Surrogate-model predictions for possibly hypothetical materials

crystal & functional & interface energy E_int [J/m^2] \\
\hline
Ti2AlC on InAlAs2(001) & ML-DFT-r2SCAN & 0.15 \\